Nb<sub>2</sub>InSbTe<sub>6</sub>WS<sub>2</sub> [P2/m, monoclinic] by ML-r2SCAN+rVV10 → energy of formation -0.49 eV per atom
YAgCs<sub>2</sub>F<sub>6</sub> [Fm-3m, cubic] by ML-r2SCAN+rVV10 → energy of formation -3.26 eV per atom